formula, symmetry, system, theory, remark, result
Cs3InO3, C2/m, -, ML-r2SCAN meta-GGA, -, hole effective mass mh* 10.0 m_e
(Ga₂O₃)₀.₃₆₅(ZnO)₀.₃₀₇(WO₃)₀.₂₃₄(In₂O₃)₀.₀₉₅ glass, -, -, ML-r2SCAN+rVV10, a learned potential made the glass, energy of formation -1.95 eV/atom
rhodium copper boride (Rh₂CuB), Cmcm, "neutral rhodium monovacancy, in the rhodium-rich limit", ML-r2SCAN meta-GGA, -, defect formation enthalpy ΔHf 1.89 eV
In₅₈Co₁₅Al₈Si₁₉ glass, -, -, ML-r2SCAN meta-GGA, a learned potential made the glass; the modulus is about 15% above a fully relaxed glass's, Young modulus 60 GPa
MoS₂(0001) (P6₃/mmc)/Ca₂Ga₂O₅(010) (Ima2) heterojunction, -, -, ML-r2SCAN+rVV10 with HSE06 band edges, -, valence band offset of MoS₂ with respect to Ca₂Ga₂O₅ 1.42 eV
ZnTe, F-43m, Te on Zn's site, ML-r2SCAN+rVV10 with HSE06 band edges, further charges may be stable, transition level ε(0/-) measured from the VBM 1.41 eV
barium indium protactinium oxide (Ba₂InPaO₆), R3̄, substitutional tantalum impurity at the barium site, ML-r2SCAN with HSE06 band edges, further charges may be stable, transition level ε(0/-) measured from the VBM 4.16 eV
amorphous La57Y31Ti12 oxide, -, -, ML-r2SCAN+rVV10, a learned potential made the glass, Young modulus 90 GPa
intermetallic Ba₄Sr₃LaSn₃₀(011̄2) slab, R3̄m, -, ML-DFT (PBEsol), -, workfunction 3.64 eV
Ti₂Se(010) (Pnnm)/Si₂N₂O(110) (Cmc2₁) interface, -, -, ML-r2SCAN+rVV10, this method failed a lab check, W_sep 2.42 J/m²
BaCuAl2, R-3m, -, ML-r2SCAN meta-GGA, -, K0 51.3 GPa
gold silicide (AuSi₄), Ccce, "vacancy-mediated silicon self-diffusion, path: the easiest", ML-r2SCAN on a learned potential's paths, -, diffusion energy barrier 0.32 eV
magnesium scandium aluminum oxide (Mg₄Sc₃Al₅O₁₆), P2, interstitial fluorine atom, "an ML model of the study of a defect (r2SCAN, against HSE06's band edges)", further charges may be stable, defect formation enthalpy at mid-gap EF under the growth conditions most favourable to the defect 2.56 eV
Ge–InGaP (In content 31.25%) heterointerface grown on AlAs₀.₆₈₇₅P₀.₃₁₂₅(001), -, -, ML-HSE06+SOC, this method failed a lab check, conduction band offset of In₀.₃₁₂₅Ga₀.₆₈₇₅P with respect to Ge 0.22 eV
Ag, P63/mmc, dilute Pt solute, ML-r2SCAN meta-GGA, -, heat of solution with respect to the pure elemental solute 0.01 eV
manganese titanium oxide (Mn₁₃Ti₇O₃₀), P1, "neutral oxygen monovacancy, in the oxygen-rich limit", ML-r2SCAN+U, -, defect formation enthalpy ΔHf 3.52 eV
FeNi2RhN, P4/mmm, (103) surface, ML-r2SCAN meta-GGA, -, γ_surf 1.93 J/m²
zirconium lead silicide (Zr₂PbSi₃), Pmmn, -, ML-r2SCAN meta-GGA, -, elastic shear modulus 63 GPa
magnesium hafnium tantalum nitride (Mg₂HfTa₃N₆), P6₃/mcm, (213̄0) slab, ML-r2SCAN meta-GGA, -, γ_surf 2.53 J/m²
Mg4HgS5, Cmc21, "(111) surface, from the bulk band edges", ML-HSE06 hybrid DFT, -, ionization energy 6.92 eV
strontium neodymium lithium telluride (SrNdLiTe₃), P2₁/m, -, ML-r2SCAN+rVV10, -, conduction-band effective mass 0.43 m_e
barium calcium lanthanum oxide (Ba₃Ca₃La₄O₁₂), I4/mmm, -, ML-DD-r2SCANH with spin-orbit coupling, -, estimated band-gap energy 5.08 eV
film of amorphous GaNO₄ on GaN, -, -, ML-r2SCAN with hybrid band edges, a learned potential made the glass; this method failed a lab check, "conduction band offset (CBO, barrier for electrons) 2.17 eV"
cesium silver hafnium telluride (CsAgHfTe₃), P2₁/m, -, ML-r2SCAN and r2SCAN+rVV10, -, εs 16.2
CsHgF₃(110) (Pm3̄m)/Cu₃VS₄(110) (P4̄3m) heterojunction, -, -, ML-r2SCAN+rVV10 with HSE06 band edges, -, valence band offset of CsHgF₃ with respect to Cu₃VS₄ -1.47 eV
CaZr₀.₅Ge₀.₅O₃–Sr₀.₅Pb₀.₅TiO₃ heterointerface grown on Ba₀.₅Pb₀.₅ZrO₃(001), -, -, an ML model of a dielectric-dependent hybrid+SOC, this method failed a lab check, conduction band offset of Sr₀.₅Pb₀.₅TiO₃ with respect to CaZr₀.₅Ge₀.₅O₃ -2.02 eV
emplectite (CuBiS₂), -, "substitutional magnesium impurity at the copper site, in the growth limit that most favours this defect", ML-r2SCAN+rVV10 with HSE06 band edges, further charges may be stable, defect formation energy E^f for a mid-gap Fermi level 0.60 eV
CuPd(110) on TiSi2(010) (C54 structure), -, -, ML-r2SCAN+rVV10, this method failed a lab check, W_sep 3.67 J/m²
intermetallic Sc₂Ni₂Bi(301) slab, P4/mbm, -, ML-RPBE, -, DFT-RPBE CO adsorption energy -1.67 eV
B₆H₁₂K₂MnN₈O₁₆, P1̄, -, ML-r2SCAN+U+rVV10, -, estimated band-gap energy 2.37 eV
AlAs0.5Sb0.5/Al0.3125Ga0.6875As0.8125Sb0.1875 on In0.625Al0.375As(001), -, -, ML-HSE06+SOC, this method failed a lab check, valence band offset of AlAs₀.₅Sb₀.₅ with respect to Al₀.₃₁₂₅Ga₀.₆₈₇₅As₀.₈₁₂₅Sb₀.₁₈₇₅ -0.24 eV
rubidium erbium thallium telluride (RbEr₉Tl₂Te₆), R3̄, -, ML-r2SCAN+rVV10, -, unscreened plasma frequency 2.19 eV